Machine-learning estimates, not calculations

## germanium, Bi on the Ge sublattice with W occupying one Ge site as its nearest neighbour
ML-HSE06 results
binding energy, neutral complex from neutral partners: 0.59 eV

## bulk 2H-MoS2, O substituting for S with an interstitial Cu atom as its nearest neighbour
ML-HSE06 results
binding energy (positive if they attract) (O_S(0) + Cu_i(0) → O_S–Cu_i(0)): 0.23 eV